Estimates, from a fitted model

Each compound, then its ML-estimated linear thermal expansion coefficient [10⁻⁶ K⁻¹]
lanthanum terbium nickel oxide (La2.85Tb0.15Ni2O6.95) (space group Cmcm, orthorhombic) = 13.1
Yb3Ga5O12 = 7.4
BHfPd2 = 10.4
C4SiTi6V = 9.0
titanium yttrium nitride (TiY0.196N0.784) = 8.5
strontium potassium indium fluoride (SrKInF6) = 20.8
Ba4Mo3O13 = 12.0
In0.95Al0.05As = 5.2
iron platinum nitride (Fe1.96Pt0.04N0.91) = 18.3
dysprosium aluminum carbide (Dy3AlC) = 8.3
MnNiO6Se2 = 14.0
Sc0.77Zr0.23Al3 = 15.2
platinum tin oxide (Pt3SnO8) (space group Pbcn, orthorhombic) = 4.9
B3Ba4O10Tb = 11.5
Tm2AgC = 10.1
ordered PSe0.5S0.5 = 23.2
Hf3Mo7O32SiY2 = 3.8
AlGe4SiTi6 = 11.2
Mg3.49Y0.01Sb1.7Bi0.3 = 21.7
O4Pr2Zn = 11.1
Cd0.19Li0.81 intermetallic = 38.2
As2Ba2O8Sr = 15.1
CuLiO4P = 11.2
Kr0.99Br0.01 = 50.5
Er2CaO4 (space group I4/mmm) = 10.9
Yb3ClO4 = 10.3
CoGa2NO7 (space group Pbca, orthorhombic) = 11.2
Be13Si = 10.1
zirconium titanium nitride (Zr0.75Ti0.25N0.91) = 8.2
sodium gadolinium palladium oxide (NaGdPdO3) = 12.5
Ba0.8Mn0.2NaF2.8O0.1 = 25.1
platinum cobalt oxide (Pt3CoO6) = 7.4